These calculated values have been blurred a little, so none is exact

compound, space group, system, functional, remark, result
zircon-type hafnium(IV) silicate, -, "interstitial In (In_i) diffusion, q = +3", approximate r2SCAN meta-GGA, -, migration barrier height along [0 0 1] 0.48 eV
monoclinic hafnium(IV) oxide, -, "migration of the Nb_Hf–V_Hf pair, q = -3", approximate r2SCAN meta-GGA, -, migration barrier height along [0 0 1] 2.4 eV
wurtzite gallium mononitride, -, "interstitial Be (Be_i) diffusion, q = +2", approximate r2SCAN meta-GGA, -, energy barrier for migration within the (0 0 1) plane 0.93 eV
tetragonal tin(II) oxide, -, "interstitial Pt (Pt_i) diffusion, q = 0", approximate HSE06 hybrid DFT, -, energy barrier for migration within the (0 0 1) plane 0.51 eV
fluorite-type calcium difluoride, -, "interstitial Mg (Mg_i) diffusion, q = +2", approximate HSE06 hybrid DFT, -, migration energy (E_m) for three-dimensional transport 1.82 eV
AlAs, F-43m, "vanadium migration by the interstitial mechanism, zinc-blende, charge +2, unpaired electrons: 3", approximate r2SCAN meta-GGA, -, migration energy (E_m) for three-dimensional transport 1.55 eV
rhombohedral lanthanum aluminium oxide, -, "interstitial P (P_i) diffusion, q = -1", approximate r2SCAN meta-GGA, "r2SCAN's barrier changed by -0.32 eV from the smaller supercell to the larger, so it may not be converged in the cell's size", migration energy (E_m) for three-dimensional transport 0.78 eV
YF3, Pnma, "O migration by the interstitial mechanism, orthorhombic, charge 0", approximate HSE06 hybrid DFT, -, migration energy (E_m) for three-dimensional transport 0.83 eV
hexagonal boron nitride, -, "interstitial Si (Si_i) diffusion, q = 0, unpaired electrons: 2", approximate r2SCAN meta-GGA, -, energy barrier for migration within the (0 0 1) plane 0.04 eV
ordered zinc-blende InGaAs2, -, "interstitial Ni (Ni_i) diffusion, q = 0", approximate r2SCAN meta-GGA, -, migration energy (E_m) for three-dimensional transport 0.64 eV
C, Fd-3m, "As migration by the interstitial mechanism, diamond-cubic, charge -1", approximate r2SCAN meta-GGA, "The program warned of excitonic_instability at the lowest form or on the highest hop, so an electronic state may not be the lowest; At the highest saddle the closed shell isn't the lowest electronic state; If the spin changes on the way, to 2 unpaired electrons, the barrier in r2SCAN could be as low as 7.31 eV; If the spin changes on the way, to 2 unpaired electrons, the barrier in HSE06 could be as low as 7.57 eV", migration energy (E_m) for three-dimensional transport 8.67 eV
hexagonal lanthanum sesquioxide, -, "interstitial Ti (Ti_i) diffusion, q = +2, unpaired electrons: 2", approximate r2SCAN meta-GGA, "The lowest form's or the saddle's largest moves, in the smaller cell and then in HSE06, add up to over 0.8 Å, so HSE06's value is less sure", energy barrier for migration within the (0 0 1) plane 1.65 eV
ZnSe, F-43m, "As migration by the interstitial mechanism, zinc-blende, charge -1", approximate HSE06 hybrid DFT, "In r2SCAN, at the highest saddle, a mostly filled level lies 0.18 eV above the host's conduction edge, so with that method's gap the defect may not hold this charge there", migration energy (E_m) for three-dimensional transport 0.49 eV
zinc-blende ZnS, -, "interstitial In (In_i) diffusion, q = +1", approximate r2SCAN meta-GGA, -, migration energy (E_m) for three-dimensional transport 0.51 eV
bcc molybdenum, -, migration of the W_Mo–V_Mo pair, approximate r2SCAN meta-GGA, -, migration energy (E_m) for three-dimensional transport 2.24 eV
fcc platinum, -, migration of the Re_Pt–V_Pt pair, approximate r2SCAN meta-GGA, -, migration energy (E_m) for three-dimensional transport 2.34 eV
zinc-blende boron monoarsenide, -, "interstitial Sn (Sn_i) diffusion, q = 0", approximate r2SCAN meta-GGA, -, migration energy (E_m) for three-dimensional transport 2.34 eV
rhombohedral lithium metatantalate, -, "interstitial Cl (Cl_i) diffusion, q = +1", approximate r2SCAN meta-GGA, -, migration energy (E_m) for three-dimensional transport 1.09 eV
θ-aluminum(III) oxide, -, "migration of the Zr_Al–V_Al pair, q = -2", approximate r2SCAN meta-GGA, -, migration barrier height along [0 1 0] 2.94 eV
CdTe, F-43m, "Br migration by the interstitial mechanism, zinc-blende, charge +1", approximate r2SCAN meta-GGA, -, migration energy (E_m) for three-dimensional transport 0.23 eV
zinc-blende ZnTe, -, "interstitial P (P_i) diffusion, q = -1", approximate HSE06 hybrid DFT, "The final single points moved r2SCAN's barrier by -0.15 eV, so it depends on the k-points, or on which electronic state a run finds", "barrier to migration along, but not necessarily only along, [1 0 -1] 0.59 eV"
zinc-blende gallium(III) antimonide, -, "migration of the Sc_Ga–V_Ga pair, q = -3", approximate r2SCAN meta-GGA, -, migration energy (E_m) for three-dimensional transport 2.18 eV
TaC, Fm-3m, "Mo migration by the vacancy mechanism, rock-salt, on Ta's site, paired with a vacancy of Ta", approximate r2SCAN meta-GGA, "The lowest form has the vacancy as far from the guest as the definition allows, so they may repel, and be kept together only by the definition", migration energy (E_m) for three-dimensional transport 5.44 eV
rutile germanium(IV) oxide, -, "interstitial As (As_i) diffusion, q = +5", approximate HSE06 hybrid DFT, -, migration barrier height along [1 0 0] 1.54 eV